Output of a DFT surrogate for possibly hypothetical materials (not calculations)

ML-r²SCAN and r²SCAN+rVV10 run on laurionite-type Sr(OH)I finished: total (electronic + ionic) dielectric constant = 7.7
ML-r2SCAN meta-GGA run on MgCoSO₃ (Pmc2₁) finished: total (electronic + ionic) dielectric constant = 8.7
ML-r²SCAN+U and HSE06 run on Sr₃V₂Si₃O₁₂ (Ia3̄d) finished: total (electronic + ionic) dielectric constant = 10.1
ML-r2SCAN meta-GGA run on Li4Cu3CrO8 (R-3m) finished: total (electronic + ionic) dielectric constant = 27.5
ML-r²SCAN+U and HSE06 run on BaScFeCoS₅ (P1̄) finished: total (electronic + ionic) dielectric constant = 15.5
ML-r²SCAN+U and HSE06 run on MgMn₂NiSO₇ (I4₁/amd) finished: total (electronic + ionic) dielectric constant = 9.4
ML-PBE0 run on Cs₂AgBiPbF₁₃ (P1̄) finished: total (electronic + ionic) dielectric constant = 6.17
ML-r²SCAN, with HSE06's ε∞ run on Ba₃ZnO₄ (R3c) finished: total (electronic + ionic) dielectric constant = 21.6
ML-r²SCAN+U and HSE06 run on Cd(VO)₂(PO₄)₂ (P2₁/c) finished: total (electronic + ionic) dielectric constant = 9.7
ML-HSEsol run on BeAl₂SiN₄ (P2/m) finished: total (electronic + ionic) dielectric constant = 17.1
ML-r²SCAN and r²SCAN+rVV10 run on Na₂O (R3̄m) finished: total (electronic + ionic) dielectric constant = 6.44
ML-r2SCAN meta-GGA run on Li₄SeO₅ (C2/c) finished: total (electronic + ionic) dielectric constant = 7.9
ML-r²SCAN and r²SCAN+rVV10 run on BeCdBi₈Te₁₄ (Cc) finished: total (electronic + ionic) dielectric constant = 66
ML-r2SCAN meta-GGA run on Hg₇O₃Cl₂ (Pbcm) finished: total (electronic + ionic) dielectric constant = 16.7
ML-r²SCAN and PBEsol+U run on VAgBiAuS₃ (P2₁2₁2₁) finished: total (electronic + ionic) dielectric constant = 18.6
ML-r²SCAN+U and HSE06 run on Na₂Cl(SO₄)₂·2H₂O (P2₁/c) finished: total (electronic + ionic) dielectric constant = 5.31
ML-r²SCANh run on La₂ZnPtO₆ (P2₁/c) finished: total (electronic + ionic) dielectric constant = 19.7
ML-r²SCAN and r²SCAN+rVV10 run on Rb₂LiNbSe₄ (Fddd) finished: total (electronic + ionic) dielectric constant = 7.1
ML-r²SCAN and HSE06 run on Sr₄PdTiO₈ (I4/mcm) finished: total (electronic + ionic) dielectric constant = 27.3
ML-r²SCAN+rVV10 run on K₂Se₃ (Cmc2₁) finished: total (electronic + ionic) dielectric constant = 8.6
ML-r2SCAN meta-GGA run on ZnGe₂F₆ (C2/c) finished: total (electronic + ionic) dielectric constant = 8.7
ML-r²SCAN+D4 run on Sc₂Bi₇PSO₁₄ (P4̄m2) finished: total (electronic + ionic) dielectric constant = 31.6
ML-r2SCAN meta-GGA run on LiAlV₂O₄ (P2/m) finished: total (electronic + ionic) dielectric constant = 11.7
ML-r²SCAN and r²SCAN+rVV10 run on LaY₃S₆ (P2₁/m) finished: total (electronic + ionic) dielectric constant = 15.0